Estimated by a model fitted to DFT

With estimated r2SCAN+rVV10, we obtain for a film of Rh(110) (Fm3̄m) on PbSe(110) (Fm3̄m) (remark: this method failed a lab check: work of separation) a work of separation (WoS) of 2.03 J/m^2.